Approximate values from a learned model (not first-principles results)

Sc7Fe2SiP8O35 in #2; ML-r²SCAN+U; m_h 31.1 m_0
MnF3·3H2O in #14; ML-r²SCAN+U; m_h 14.5 m_0
SmAsO4 in #88; ML-DFT (r2SCAN); m_h 4.6 m_0
La3BeVS7 in #173; ML-DFT (r2SCAN); m_h 1.94 m_0
ordered Mg0.25Hg0.75S in #6; ML-DFT (r2SCAN); m_h 0.92 m_0
Lu10Se2S3I8Cl12 in #15; ML-r²SCAN+U+rVV10; m_h 3.12 m_0
Ni7MnO16 in #164; ML-r²SCAN+U; m_h 4.6 m_0
Ca3Ga2Ti2SiO12 in #142; ML-DFT (r2SCAN); m_h 6.4 m_0
BaZnCl2F2 in #36; ML-DFT (r2SCAN); m_h 3.5 m_0
C26H30Br2F2N4O2Ni in #2; ML-r²SCAN+rVV10; m_h 15.9 m_0
Ba2Sr4Sb3S3I3O6 in #160; ML-r²SCAN+rVV10; m_h 1.46 m_0
Rb3SrFe5P2O14 in P-1; ML-r²SCAN+U; m_h 26.0 m_0
NaYCdF6 in #143; ML-DFT (r2SCAN); m_h 9.1 m_0
Se2O3(PO4)2 in #11; ML-DFT (r2SCAN); m_h 6.2 m_0
Y2CSe in #194; ML-DFT (r2SCAN); m_h 0.44 m_0
Ba4Ti3O10 in #64; ML-r²SCAN+rVV10; m_h 5.3 m_0
Sr2Cd2Fe9MoO20 in #14; ML-r²SCAN+U; m_h 6.6 m_0
Cd(BF4)2 in #12; ML-r²SCAN+U+rVV10; m_h 10.1 m_0
K3NaCe2S6 in #12; ML-r²SCAN+rVV10; m_h 4.3 m_0
C13H17RuOS in #2; ML-r²SCAN+rVV10; m_h 18.0 m_0
Ca2ZrO4 in #61; ML-DFT (r2SCAN); m_h 5.5 m_0
Mn(HSO4)2 in #14; ML-DFT (r2SCAN); m_h 14.6 m_0
Rb2NaBaO4 in P21/m; ML-r²SCAN+U; m_h 6.9 m_0
Li6TeCl6 in #137; ML-r²SCAN+rVV10; m_h 1.79 m_0
MnS2Br2 in #12; ML-r²SCAN+rVV10; m_h 2.07 m_0
C4H10Cl2N2SiO2 in #14; ML-r²SCAN+rVV10; m_h 9.9 m_0
RbPbBiCl6 in #163; ML-r²SCAN+rVV10; m_h 14.4 m_0
Ba2Ca3ScO3F7 in #11; ML-DFT (r2SCAN); m_h 3.6 m_0
PbPr2S4 in #122; ML-r²SCAN+rVV10; m_h 1.17 m_0
Fr2RbGdF6 in #225; ML-DFT (r2SCAN); m_h 9.9 m_0
Zn2Fe2OTe3 in #115; ML-r²SCAN+U; m_h 1.21 m_0
ZnZr(SO4)3 in #161; ML-DFT (r2SCAN); m_h 8.1 m_0